Neural-network predictions

Task: estimate the ML-DFT-r2SCAN result for La4Sc5ZnInRh (P21/m).
Answer: C_abs/V of a small sphere in water (400–700 nm) 18 μm²/μm³

Task: estimate the ML-DFT-r2SCAN result for Cs5YZrAu5S6 (Cmmm).
Answer: C_abs/V of a small sphere in water (400–700 nm) 5.3 μm²/μm³

Q: What does ML-r2SCAN+rVV10 give for AuInAs4 (C2/m)?
A: The C_abs/V of a small sphere in water (400–700 nm) is 11 μm²/μm³.

Q: What does ML-DFT-r2SCAN give for Ca3Mg2Rh9 (Immm)?
A: The C_abs/V of a small sphere in water (400–700 nm) is 16 μm²/μm³.